| Crystal | Symmetry | System | Functional | Remark | Result |
|---|---|---|---|---|---|
| cubic Sr2YRhO6 | No. 225 | - | ML-r2SCAN meta-GGA | - | room-temperature resistivity 76 uOhm cm |
| tetragonal AlVSbO6 | No. 102 | - | ML-r2SCAN+U | - | hole eff. mass 10.9 m_0 |
| Al0.5625Ga0.4375P/Al0.5625Ga0.4375As on GaAs(110) | - | - | ML-HSE06 with spin–orbit coupling | this method failed a lab check | valence band discontinuity ΔE_v (positive if higher in Al0.5625Ga0.4375P) -0.35 eV |
| triclinic Mn13Cu8Ge3 | No. 2 | - | ML-r2SCAN meta-GGA | - | G-modulus 50 GPa |
| TaRu on top of gallium arsenide (110) | - | - | ML-r2SCAN with HSE06 band edges | this method failed a lab check | barrier height Φ_Bn 0.59 eV |
| orthorhombic Nd2CuS | No. 63 | (010) slab | ML-r2SCAN+rVV10 | - | WF 2.76 eV |
| CoSbS | P2/m | - | ML-r2SCAN meta-GGA | - | ħω_p 1.53 eV |
| cubic Mg3CdTe4 | No. 215 | C_Te defect | ML-r2SCAN+rVV10 with HSE06 band edges | further charges may be stable | acceptor ionization energy (0/-) 0.84 eV |
| rhombohedral BaRe3W2C13 | No. 166 | - | ML-r2SCAN meta-GGA | - | predicted bandgap 0.00 eV |
| orthorhombic Ni10Sn3Ge2 | No. 62 | - | ML-r2SCAN meta-GGA | - | G-modulus 57 GPa |
| non-crystalline (B2O3)0.5(Sc2O3)0.26(K2O)0.24 | - | - | ML-r2SCAN+rVV10 | a learned potential made the glass | formation energy relative to the pure elements -2.89 eV atom⁻¹ |
| P63/mmc sodium phosphide (0001)/Fd-3m carbon(111) heterostructure | - | - | ML-r2SCAN+rVV10 with HSE06 band edges | - | valence band discontinuity ΔE_v (positive if higher in Na3P) 1.04 eV |